# Properties predicted by machine learning for possibly hypothetical materials (not calculations)

Calculations on diffusion of interstitial vanadium in Ti2VFe3 intermetallic (No. 194) (path: the easiest) with ML-r2SCAN on a learned potential's paths yield a migration barrier of 0.62 eV.

Calculations on aluminum vacancy (V_Al) diffusion in aluminum boride Al5B3 (No. 140) (path: the easiest) with ML-r2SCAN on a learned potential's paths yield a migration barrier of 0.65 eV.

Calculations on H migration by the vacancy mechanism in NaBr·H2O (Cmcm) (charge: 1, path: the easiest) with ML-HSE06 on a learned potential's paths yield a migration barrier of 0.26 eV.

With ML-r2SCAN+rVV10 on a learned potential's paths, we obtain for diffusion of interstitial indium in strontium indium arsenide SrIn2As2 (No. 10) (ion charge: 3, path: the easiest) a migration barrier of 0.44 eV.

With ML-r2SCAN on a learned potential's paths, we obtain for ytterbium vacancy (V_Yb) diffusion in ytterbium bismuth germanide YbBi2Ge2 (No. 187) (path: the easiest) a migration barrier of 1.62 eV.

Calculations on lithium vacancy (V_Li) diffusion in barium terbium lithium telluride BaTbLiTe3 (No. 17) (ion charge: 1, path: the easiest) with ML-r2SCAN+rVV10 on a learned potential's paths yield a migration barrier of 0.86 eV.

Calculations on copper vacancy (V_Cu) diffusion in Y14Al12Cu7Pd3 intermetallic (No. 6) (path: the easiest) with ML-r2SCAN on a learned potential's paths yield a migration barrier of 1.36 eV.

Calculations on diffusion of interstitial beryllium in beryllium nitride Be3N2 (No. 206) (ion charge: 2, path: the easiest) with ML-HSE06 on a learned potential's paths yield a migration barrier of 0.83 eV.

Calculations on yttrium vacancy (V_Y) diffusion in yttrium copper germanide Y2CuGe3 (No. 69) (path: the easiest) with ML-r2SCAN on a learned potential's paths yield a migration barrier of 2.53 eV.

With ML-HSE06 on a learned potential's paths, we obtain for magnesium vacancy (V_Mg) diffusion in magnesium selenide MgSe (No. 225) (ion charge: 2, path: the easiest) a migration barrier of 1.01 eV.

Calculations on palladium vacancy (Vac_Pd) diffusion in V18Cr2Pd3 intermetallic (No. 99) (path: the easiest) with ML-r2SCAN on a learned potential's paths yield a migration barrier of 1.42 eV.

With ML-r2SCAN on a learned potential's paths, we obtain for boron vacancy (V_B) diffusion in yttrium manganese boride YMn4B (No. 191) (path: the easiest) a migration barrier of 1.95 eV.

With ML-r2SCAN+rVV10 on a learned potential's paths, we obtain for iodine vacancy (V_I) diffusion in rubidium silver iodide Rb2AgI3 (No. 62) (ion charge: -1, path: the easiest) a migration barrier of 0.48 eV.

Calculations on tellurium vacancy (V_Te) diffusion in silver magnesium telluride AgMg3Te4 (No. 215) (ion charge: -2, path: the easiest) with ML-r2SCAN+rVV10 on a learned potential's paths yield a migration barrier of 0.73 eV.

Calculations on carbon vacancy (V_C) diffusion in zirconium beryllium carbide Zr2Be2C3 (No. 166) (path: the easiest) with ML-r2SCAN on a learned potential's paths yield a migration barrier of 3.39 eV.

With ML-r2SCAN on a learned potential's paths, we obtain for oxygen vacancy (V_O) diffusion in C9H12N4O (No. 2) (ion charge: -2, path: the easiest) a migration barrier of 1.26 eV.

With ML-r2SCAN on a learned potential's paths, we obtain for Zn migration by the vacancy mechanism in ZnSiO3 (P-421m) (charge: 2, path: the easiest) a migration barrier of 0.74 eV.

With ML-HSE06 on a learned potential's paths, we obtain for In migration by the vacancy mechanism in La4In4As7N (Ama2) (charge: 3, path: the easiest) a migration barrier of 1.05 eV.

With ML-HSE06 on a learned potential's paths, we obtain for oxygen vacancy (V_O) diffusion in bismuth titanium oxide Bi2Ti2O7 (No. 167) (ion charge: -2, path: the easiest) a migration barrier of 0.57 eV.

With ML-HSE06 on a learned potential's paths, we obtain for diffusion of interstitial magnesium in magnesium gallium titanium nitride MgGa2TiN4 (No. 121) (ion charge: 2, path: the easiest) a migration barrier of 1.22 eV.

Calculations on silver vacancy (V_Ag) diffusion in silver magnesium indium sulfide AgMg2InS4 (No. 31) (ion charge: 1, path: the easiest) with ML-HSE06 on a learned potential's paths yield a migration barrier of 1.25 eV.

Calculations on aluminum vacancy (V_Al) diffusion in AlSbO4 (No. 141) (ion charge: 3, path: the easiest) with ML-r2SCAN on a learned potential's paths yield a migration barrier of 2.51 eV.

With ML-HSE06 on a learned potential's paths, we obtain for iodine vacancy (V_I) diffusion in Na4OIBr (No. 107) (ion charge: 3, path: the easiest) a migration barrier of 1.10 eV.

Calculations on nitrogen vacancy (V_N) diffusion in lithium nitride Li3N (No. 194) (ion charge: -3, path: the easiest) with ML-r2SCAN on a learned potential's paths yield a migration barrier of 1.86 eV.